Estimates, from a fitted model

For each compound: ML-estimated electron affinity χ [electron volts]; ML-estimated band gap [eV]; ML-estimated formation enthalpy [eV/atom]; ML-estimated Debye temperature [K]
CH6NOsCl3 = 3.51, 2.93, -0.48, 210
CsTeCl3 = 3.39, 2.32, -1.33, 140
Cs2LiCoC6N6 = 2.25, 4.50, -0.20, 240
RbBiHf4O4N4 = 1.94, 2.29, -2.21, 350
Ge0.98Si0.02P2H16C6Cl2 = 2.01, 5.27, -0.19, 230
Zn0.8Sn1.2N2 = 4.69, 1.41, -0.09, 430
NaLi2Sb = 2.27, 1.53, -0.66, 320
NaTeCl5 = 3.61, 3.09, -1.08, 160
CdAg2SnS4 = 4.90, 1.82, -0.43, 200
I4Os = 4.59, 0.88, -0.05, 110
Na0.6K0.4Se2As = 3.18, 1.92, -0.63, 170
KCr2Cl7 = 4.44, 2.35, -1.59, 220
RbPd = 1.79, 1.58, -0.02, 130
P2H18C6BrN = 1.86, 5.38, -0.16, 250
Zn1.4In0.6N2 (#186) = 4.13, 1.42, -0.03, 430
Ag0.92Cu0.08AlSe2 = 4.25, 2.62, -0.73, 220
GeH6CNF3 = 1.99, 6.14, -0.98, 280
TlLaTe2 = 2.84, 1.26, -1.25, 150
H6PdCNCl3 = 3.93, 2.69, -0.50, 220
Cs8Bi6S13 = 2.23, 1.34, -0.87, 150
Ca3.48Ho0.52Bi3 = 3.00, 0.32, -0.99, 190
Zn0.62Sn1.38C2 = 3.87, 1.43, 0.42, 360
NaBiC4S4N4 = 3.11, 2.87, 0.08, 200